Machine-learning estimates, not calculations

Cmcm Sr3Sn2O7(100) on P4/nmm LaOCl(001); ML-estimated r2SCAN+rVV10; interface separation energy: 0.6 J/m²
F-43m ZnS(110) on Pmc21 AlGaN2(100) [wurtzite (11-20)]; ML-estimated r2SCAN+rVV10; interface separation energy: 0.9 J/m²
film of tetragonal BaMoO$_4$ (101) on tetragonal SrO$_2$ (001); ML-estimated r2SCAN+rVV10; interface separation energy: 0.5 J/m²
film of cubic AuZn (110) on monoclinic Zn$_2$V$_2$O$_7$ (110); ML-estimated r2SCAN+rVV10 (remark: this method failed a lab check: work of separation); interface separation energy: 0.8 J/m²
Pm-3m Ti3AlN(110) on P6/mmm YSi2(10-10); ML-estimated r2SCAN+rVV10; interface separation energy: 4.1 J/m²
Cmcm Zr3AlN(001) on Pm-3m Ti3AlN(110); ML-estimated r2SCAN+rVV10; interface separation energy: 3.7 J/m²
film of monoclinic Nb$_2$Se (001) on cubic Rb$_2$SnCl$_6$ (100); ML-estimated r2SCAN+rVV10 (remark: this method failed a lab check: work of separation); interface separation energy: 0.4 J/m²
film of orthorhombic Cu$_3$Al (100) on hexagonal Sr (10$\bar{1}$0); ML-estimated r2SCAN+rVV10; interface separation energy: 1.8 J/m²
P63/mmc Nd(0001) on P42/mnm CrO2(100); ML-estimated r2SCAN+rVV10; interface separation energy: 3.7 J/m²
film of cubic LaPd$_3$ (111) on cubic PbS (100); ML-estimated r2SCAN+rVV10 (remark: this method failed a lab check: work of separation); interface separation energy: 1.4 J/m²
film of cubic NbO (100) on tetragonal BaHCl (001); ML-estimated r2SCAN+rVV10 (remark: this method failed a lab check: work of separation); interface separation energy: 1.1 J/m²
film of cubic Ta (110) on tetragonal Ti$_5$Si$_4$ (001); ML-estimated r2SCAN+rVV10; interface separation energy: 3.9 J/m²